FeNiBa4 [Pnnm] / ML-r2SCAN+rVV10 / shear modulus 6.3 GPa
monoclinic Zr36Au17C17BiIn [#8] / ML-r2SCAN meta-GGA / shear modulus 61 GPa
NaAsS2 [C2/c] / ML-r2SCAN+rVV10 / shear modulus 12.9 GPa
tetragonal CuPd2Ti [#139] / ML-r2SCAN meta-GGA / shear modulus 73 GPa
tetragonal Rh3Mn2Ti [#123] / ML-r2SCAN meta-GGA / shear modulus 88 GPa
HfIrPdRh [I4/mmm] / ML-r2SCAN meta-GGA / shear modulus 121 GPa
Sc2CrAl3 [P63/mmc] / ML-r2SCAN meta-GGA / shear modulus 75 GPa
Ba6Te3Se2S [C2/m] / ML-r2SCAN+rVV10 / shear modulus 21.7 GPa
orthorhombic AuAg5Ni3Zn [#59] / ML-r2SCAN meta-GGA / shear modulus 39.1 GPa
cubic ordered Sr0.625Ca0.375 [#216] / ML-r2SCAN meta-GGA / shear modulus 6.4 GPa
tetragonal GaNiSi [#127] / ML-r2SCAN meta-GGA / shear modulus 59 GPa
orthorhombic TiLaSe3 [#62] / ML-r2SCAN meta-GGA / shear modulus 36.8 GPa
orthorhombic Fe5Zn2Si3 [#36] / ML-r2SCAN+rVV10 / shear modulus 73 GPa
orthorhombic AgLaSrS3 [#62] / ML-r2SCAN meta-GGA / shear modulus 27.0 GPa
Rh4AgIn5 [P4/mmm] / ML-r2SCAN meta-GGA / shear modulus 46.8 GPa
hexagonal BiNi3Tm3 [#176] / ML-r2SCAN+rVV10 / shear modulus 32.6 GPa
Nb5FeSn2 [P-4m2] / ML-r2SCAN meta-GGA / shear modulus 75 GPa
orthorhombic AlGa3NiY [#63] / ML-r2SCAN meta-GGA / shear modulus 54 GPa
tetragonal VTa3Mg4O12 [#88] / ML-r2SCAN meta-GGA / shear modulus 81 GPa
tetragonal Au4Fe4MgCa [#139] / ML-r2SCAN meta-GGA / shear modulus 34.1 GPa
tetragonal Nb2Te [#129] / ML-r2SCAN+rVV10 / shear modulus 34.0 GPa
monoclinic Mg3Pd9La2 [#15] / ML-r2SCAN meta-GGA / shear modulus 36.6 GPa
monoclinic InAgSc4 [#12] / ML-r2SCAN meta-GGA / shear modulus 37.3 GPa
monoclinic Sc6Se2S [#14] / ML-r2SCAN meta-GGA / shear modulus 40.6 GPa